# Machine-learning estimates for materials that may not exist

formula; space group; theory; result
KLi3Fe(C2O4)3; C2/c; ML-HSE; optical permittivity ε_opt 2.33
SiHCN2; P21; ML-r²SCAN; optical permittivity ε_opt 2.96
CsTcCl3; I4/mmm; ML-r2SCAN and r2SCAN+rVV10; optical permittivity ε_opt 4.10
LuSbS4; P21/c; ML-r2SCAN and r2SCAN+rVV10; optical permittivity ε_opt 6.96
sodium monouranate; Pccn; ML-r²SCAN; high-frequency dielectric constant ε∞ (r2SCAN) 3.56
KScHFeP2O9; P-1; ML-r²SCAN; high-frequency dielectric constant ε∞ (r2SCAN) 3.15
AlTlAs2S5; P1; ML-r²SCAN; optical permittivity ε_opt 6.31
ScYAsN; P21/c; ML-r2SCAN and r2SCAN+rVV10; optical permittivity ε_opt 11.9
BaAl(BiO3)F2; P-62c; ML-r²SCAN; optical permittivity ε_opt 3.51
Gd5As2O10Br; C2/m; ML-r²SCAN; optical permittivity ε_opt 4.33
MgSrO2; P3121; ML-r²SCAN; optical permittivity ε_opt 3.12
Li5Ba2K3P4; R3; ML-r²SCAN; high-frequency dielectric constant ε∞ (r2SCAN) 6.15
PuCa2LiO6; P21/c; ML-r2SCAN+U and HSE06; optical permittivity ε_opt 4.20
lithium zinc orthogermanate; P-1; ML-r2SCAN+U; optical permittivity ε_opt 3.04
Mo2LuYbO6; P21; ML-r²SCAN; high-frequency dielectric constant ε∞ (r2SCAN) 7.32
HfLi2Cs2Te4; C222; ML-r²SCAN; high-frequency dielectric constant ε∞ (r2SCAN) 4.50
Tb2CuB8O16; P21/c; ML-r2SCAN+U and HSE06; optical permittivity ε_opt 2.93
Sn2B2O7; C2/m; ML-r²SCAN; high-frequency dielectric constant ε∞ (r2SCAN) 3.65
TaAcSr2N4; P-43n; ML-HSEsol; optical permittivity ε_opt 5.05
Sr2O3; R-3; ML-r²SCAN; high-frequency dielectric constant ε∞ (r2SCAN) 3.16
neodymium aluminum oxide; Imma; ML-HSE; optical permittivity ε_opt 4.08
Be2GeSiP4; I-4; ML-r²SCAN; optical permittivity ε_opt 9.2
IrSbSe; Pca21; ML-HSE06, on the structure from r2SCAN+rVV10; high-frequency dielectric constant (HSE06) 14.4
Mn5Ge4O18; C2/m; ML-r²SCAN; optical permittivity ε_opt 5.70